Properties predicted by machine learning for materials that may not exist:

When Sr$_2$OCl$_2$ (space group Cmm2, no. 35) is calculated with ML-r²SCAN, the elastic stiffness C44 is 13.4 GPa. When Ba$_2$CaGa$_6$Sn$_3$Rh$_5$ (space group P4/mmm, no. 123) is calculated with ML-r²SCAN, the elastic stiffness C11 is 144 GPa. When BaBi$_2$PtO$_6$ (space group R3, no. 146) is calculated with ML-r²SCAN+U, the T$_D$ is 204 K. We ran ML-r²SCAN shifted to the HSE06 gap on Rb$_2$TiW$_3$O$_{12}$ (space group R-3m, no. 166) and found that its n(E ⊥ c) at 589 nm is 2.25. When CsAgS (space group P-1, no. 2) is calculated with ML-r²SCAN+rVV10, the θ$_D$ (from mean phonon frequency) is 222 K. We ran ML-r²SCAN on TaRh$_2$Ni (space group P4/mmm, no. 123) and found that its Fermi-surface rms average of v$_F$ is 4.46 ×10⁵ m/s. When the (10-1) surface of Sr3Ca4Co2B4O16 (space group P-1) is calculated with ML-r²SCAN+U, the occupied surface-state energy referenced to the valence band top is 0.362 eV. When RuNi$_7$ (space group Fm-3m, no. 225) is calculated with ML-r²SCAN, the interband ε$_2$ at 3 eV is 13.8.